Learned estimates of DFT results for possibly hypothetical materials (not simulated directly)

Task: estimate the ML-DFT-r2SCAN result for LuNaSe₂ (space group R3̄m) (T = 300 K).
Answer: percent of heat-carrying phonon scattering due to four-phonon processes 12.0

Q: What does ML-r2SCAN shifted to the HSE06 gap give for AuBO₂ (space group R3̄m)?
A: The real part of the refractive index at 589 nm with the electric field perpendicular to c is 2.61.

Q: What does ML-DFT-r2SCAN give for InMo₃Nb₃Si (space group R3)?
A: The fraction of daylight transmitted by a 10-nm-thick film is 15.0 %.

Q: What does ML-DFT-r2SCAN give for Bi₉Sb₇Sc₅Ti₇ (space group I4mm)?
A: The R at the reflectance dip is 48.3 %.